Estimated by a model fitted to DFT

ML-r²SCAN+rVV10 gives rhombohedral Al$_{2}$O$_{3}$(0001)/BaMg$_{2}$Sb$_{2}$(0001) a work per unit area to separate the interface into two free surfaces of 2.1 J m⁻². ML-r²SCAN+rVV10 gives ThRh$_{3}$(100)/W$_{2}$B(211) a work per unit area to separate the interface into two free surfaces of 5.37 J m⁻². ML-r²SCAN+rVV10 predicts that Pm-3m TmTl(100) on P-62m TaN(10-11) has a work per unit area to separate the interface into two free surfaces of 3.19 J m⁻². ML-r²SCAN+rVV10 gives Pna21 CdP2(100) on Pnma NaMgF3(101) a work per unit area to separate the interface into two free surfaces of 0.53 J m⁻². ML-r²SCAN+rVV10 gives F-43m AlP(111)A on P-6m2 GaSe(0001) a work per unit area to separate the interface into two free surfaces of 0.4 J m⁻². ML-r²SCAN+rVV10 gives Nb$_{2}$GaC(0001)/Mo(111) a work per unit area to separate the interface into two free surfaces of 4.12 J m⁻². ML-r²SCAN+rVV10 gives GaO$_{2}$H(100)/PbSe(111) a work per unit area to separate the interface into two free surfaces of 0.26 J m⁻². ML-r²SCAN+rVV10 gives MgCl$_{2}$(0001)/CuScS$_{2}$(11-20) a work per unit area to separate the interface into two free surfaces of 0.25 J m⁻².